Calculated results with some random noise added

HfO2 (Pca21), interstitial Na with charge +1, polar orthorhombic | approximate r2SCAN (remark: 2 of the search's elastic bands or relaxations gave no result, which could hide a lower path) | kinetic barrier to long-range diffusion (along [0 0 1]): 1.77 eV